Estimated by a model fitted to DFT

1. face-centered cubic Au(111)/orthorhombic ScGe$_2$(021): ML-estimated r2SCAN+rVV10 work of separation 2.1 J/m²
2. trigonal NiTe$_2$(0001)/MAX-phase Ti$_2$GaN(0001): ML-estimated r2SCAN+rVV10 work of separation 3 J/m²